These calculated values have been blurred a little, so none is exact

When the Cu_Ga-O_As complex in zinc-blende GaAs (F-43m) is calculated with approximate HSE06, the ε(0/-1) above the valence band maximum is -0.37 eV.